Estimates for ideal, clean interfaces

surrogate r²SCAN+rVV10 predicts that SrAgP (0001) [P6₃/mmc]/GeTe (111) [Fm-3m] has a work of interfacial separation of 1.51 J m-2.
surrogate r²SCAN+rVV10 gives Na₃AgO₂ (110) [Ibam]/InP (100) [F-43m] a work of interfacial separation of 1.27 J m-2.
surrogate r²SCAN+rVV10 gives SrO (100) [Fm-3m]/Sr₂NBr (10-11) [R-3m] a work of interfacial separation of 0.33 J m-2.
surrogate r²SCAN+rVV10 predicts that AlGaAs₂ (001) [P-4m2] [zincblende (100)]/Bi₂TeO₆ (110) [Cmce] has a work of interfacial separation of 1.44 J m-2.
surrogate r²SCAN+rVV10 predicts that an Al₃Sc (111) coating on WO₃ (001) (remark: this method failed a lab check: a work of adhesion's change between two substrates) has a work of separation (WoS) of 2.09 J m-2.
surrogate r²SCAN+rVV10 gives P-6m2 MoC(11-20) on P-6m2 WN(10-10) a work of interfacial separation of 3.26 J m-2.
surrogate r²SCAN+rVV10 predicts that PtIn₂ (111) [Fm-3m]/FeAs₂ (001) [Pnnm] (remark: this method failed a lab check: work of separation) has a work of interfacial separation of 1.79 J m-2.
surrogate r²SCAN+rVV10 predicts that CuCl (100) [F-43m]/LaN (100) [Fm-3m] has a work of interfacial separation of 1.46 J m-2.
surrogate r²SCAN+rVV10 predicts that TaS₂ (0001) [P6₃/mmc]/NaCl (100) [Fm-3m] (remark: this method failed a lab check: work of separation) has a work of interfacial separation of 0.27 J m-2.
surrogate r²SCAN+rVV10 predicts that V₅Si₃ (101) [I4/mcm]/ScB₁₂ (111) [Fm-3m] has a work of interfacial separation of 5.14 J m-2.
surrogate r²SCAN+rVV10 gives P3221 SiO2(10-11) on P-6m2 GaSe(0001) a work of interfacial separation of 0.32 J m-2.
surrogate r²SCAN+rVV10 gives PtGe (001) [Pnma]/ZrGe₂ (021) [Cmcm] a work of interfacial separation of 2.07 J m-2.
surrogate r²SCAN+rVV10 predicts that NbO (100) [Pm-3m]/TiO (201) [C2/m] has a work of interfacial separation of 3.04 J m-2.
surrogate r²SCAN+rVV10 gives AuZn (100) [Pm-3m]/Au (111) [Fm-3m] a work of interfacial separation of 2.59 J m-2.
surrogate r²SCAN+rVV10 predicts that R-3m SrSn2As2(0001) on P6/mmm LaZn5(0001) has a work of interfacial separation of 1.03 J m-2.
surrogate r²SCAN+rVV10 gives P4/mmm MnGa(001) on I-42m Cu2CdSnS4(001) (remark: this method failed a lab check: work of separation) a work of interfacial separation of 2.26 J m-2.